Task: estimate the ML-r2SCAN result for AlTi$_{4}$Zr$_{6}$Ce$_{3}$C$_{3}$N$_{11}$ (C2/m).
Answer: estimated energy gap 0.00 eV

Task: estimate the ML-HSE06 result for antisite Pd on the Th sublattice (Pd$_{\mathrm{Th}}$) in ThPdBaSe$_{3}$ (Cmcm) (remark: further charges may be stable).
Answer: (+1/0) charge transition level above the VBM 0.07 eV

Q: What does ML-r2SCAN give for Ti at infinite dilution in Nb (columbium)?
A: The solution energy referenced to the solute's elemental chemical potential is 0.20 eV.

Q: What does ML-r2SCAN give for Ba2IrH5 (I4mm) (at 300 K)?
A: The lattice thermal conductivity κ$_{l}$ in the absence of isotopic disorder is 3.4 W/(m·K).

Task: estimate the ML-r2SCAN on a learned potential's paths result for interstitial Sr (Sr$_{\mathrm{i}}$) diffusion in SrNb$_{2}$O$_{6}$ (strontium metaniobate) (P312) (ion charge: 2, path: the easiest).
Answer: diffusion energy barrier 1.28 eV

Q: What does ML-r2SCAN give for crystalline MoAuN$_{2}$/a-HfO$_{2}$ (remark: a learned potential made the glass)?
A: The work per unit area to separate the interface without relaxation is 1.81 J/m^2.

Task: estimate the ML-r2SCAN+rVV10 with HSE06 band edges result for R-3m Bi(0001) on P4/nmm LaOBr(001) (remark: this method failed a lab check).
Answer: n-type Schottky barrier height 1.42 eV

Q: What does ML-r2SCAN give for InSe2 (Fm-3m)?
A: The formation enthalpy is -0.33 eV per atom.